Formula, Space group, System, Theory, Result
Na2HfSnSe2S4(10-10) surface, "R-3, No. 148", from the bulk band edges, ML-DFT-HSE06, IP 5.69 eV
CuMgFeF6, P1, at 300 K, ML-r2SCAN+U, phonon thermal conductivity of the isotopically pure crystal 2.88 W m-1 K-1